# Surrogate-model predictions for possibly hypothetical materials

ML-r²SCAN run on Sc5Si3 in contact with Si(110), with Sb segregation finished: specific interface energy γi = 0.62 J m-2
ML-r²SCAN run on trigonal AgPdIrO6 (P-31c, No. 163) finished: G = 37.7 GPa
ML-r²SCAN+rVV10 run on triclinic C22H30N4O12In3 (P-1, No. 2) finished: predicted VBM–CBM gap = 3.36 eV
ML-r²SCAN run on Hf2Ti9As2C3N6 (P1) finished: formation energy from the elements = -1.50 eV/atom
ML-r²SCAN+rVV10 with HSE06 band edges run on Nb(110) contact on V2Se9(110) (remark: this method failed a lab check) finished: barrier height ΦBn = 0.75 eV
ML-RPBE run on hexagonal Ti2Mn2Fe2Tc(11-22) surface (P-6m2, No. 187) finished: N adsorption energy (RPBE) = -1.94 eV
ML-r²SCAN run on CuMo on amorphous HfSiO4 (remark: a learned potential made the glass; this method failed a lab check) finished: effective metal work function = 4.13 eV
ML-r²SCAN+rVV10 run on amorphous Hf81Se11Al8 oxide (remark: a learned potential made the glass) finished: elastic modulus (E) = 138 GPa